Estimated by a model fitted to DFT

GeSe (100) [Pnma]/K2PtS2 (001) [Immm] by estimated r²SCAN+rVV10 => ideal work of separation (W_sep) 0.34 J m-2
Pm-3m ScPt3(110) on R-3m CuAlO2(01-12) by estimated r²SCAN+rVV10 (remark: this method failed a lab check: work of separation) => ideal work of separation (W_sep) 1.58 J m-2
Ti (0001) [P63/mmc]/LaMg (110) [Pm-3m] by estimated r²SCAN+rVV10 => ideal work of separation (W_sep) 2.6 J m-2
Au (110) [Fm-3m]/Ti2N (110) [P42/mnm] by estimated r²SCAN+rVV10 => ideal work of separation (W_sep) 4.13 J m-2
ScNiBi (110) [F-43m]/KAgO (101) [I4/mmm] by estimated r²SCAN+rVV10 => ideal work of separation (W_sep) 0.7 J m-2
TiTe2 (0001) [P-3m1]/Sb2Te2Se (0001) [R-3m] by estimated r²SCAN+rVV10 (remark: this method failed a lab check: work of separation) => ideal work of separation (W_sep) 0.25 J m-2
AgGaS2 (110) [I-42d]/As2Te3 (100) [C2/m] by estimated r²SCAN+rVV10 => ideal work of separation (W_sep) 0.4 J m-2
Mg (0001)/cubic perovskite-structured SrMoO3 (110) interface by estimated r²SCAN+rVV10 (remark: this method has passed no lab check, and failed one on pairs that react) => separation work 1.48 J m-2
Pnnm CaCl2(110) on R-3m KBiS2(10-14) by estimated r²SCAN+rVV10 => ideal work of separation (W_sep) 0.45 J m-2
Rh (111)/TiO2-terminated cubic perovskite-structured BaTiO3 (001) interface by estimated r²SCAN+rVV10 (remark: this method failed a lab check: a work of adhesion's change between two substrates) => separation work 1.78 J m-2
Ni (110) [Fm-3m]/Si2N2O (110) [Cmc21] by estimated r²SCAN+rVV10 (remark: this method failed a lab check: work of separation) => ideal work of separation (W_sep) 2.16 J m-2
Nb3B2 (100) [P4/mbm]/NdTe (100) [Fm-3m] by estimated r²SCAN+rVV10 => ideal work of separation (W_sep) 2.27 J m-2
NbP (101) [I41md]/KPrO2 (0001) [R-3m] by estimated r²SCAN+rVV10 (remark: this method failed a lab check: work of separation) => ideal work of separation (W_sep) 0.7 J m-2
P63/mmc Hf(0001) on R-3m RbTbS2(10-14) by estimated r²SCAN+rVV10 (remark: this method failed a lab check: work of separation) => ideal work of separation (W_sep) 1.61 J m-2
YNi2 (100) [Fd-3m]/Ta5B6 (010) [Cmmm] by estimated r²SCAN+rVV10 => ideal work of separation (W_sep) 4.87 J m-2
TiSe (10-10) [P63/mmc]/CdTe (110) [F-43m] by estimated r²SCAN+rVV10 (remark: this method failed a lab check: work of separation) => ideal work of separation (W_sep) 0.75 J m-2
Os (0001) [P63/mmc]/WS2 (0001) [P63/mmc] by estimated r²SCAN+rVV10 (remark: this method failed a lab check: work of separation) => ideal work of separation (W_sep) 1.15 J m-2
PtGe2 (010) [Pnnm]/Pb2ZrTiO6 (110) [I4mm] [perovskite (100)] by estimated r²SCAN+rVV10 (remark: this method failed a lab check: work of separation) => ideal work of separation (W_sep) 1.2 J m-2
NbB2 (0001) [P6/mmm]/Pd2Si (10-10) [P-62m] by estimated r²SCAN+rVV10 => ideal work of separation (W_sep) 4.4 J m-2
LaSn3 (110) [Pm-3m]/Ta2Ni (101) [I4/mcm] by estimated r²SCAN+rVV10 => ideal work of separation (W_sep) 3.16 J m-2
PrPt2 (100) [Fd-3m]/KI (100) [Fm-3m] by estimated r²SCAN+rVV10 (remark: this method failed a lab check: work of separation) => ideal work of separation (W_sep) 0.59 J m-2
P6/mmm TaB2(10-11) on C2/m BaBiO3(010) by estimated r²SCAN+rVV10 (remark: this method failed a lab check: work of separation) => ideal work of separation (W_sep) 2.5 J m-2
NbAs (001) [I41md]/LuRh2 (100) [Fd-3m] by estimated r²SCAN+rVV10 => ideal work of separation (W_sep) 4.05 J m-2
Ni (001)/monoclinic tungsten trioxide-structured WO3 (−101) interface by estimated r²SCAN+rVV10 (remark: this method failed a lab check: a work of adhesion's change between two substrates) => separation work 1.2 J m-2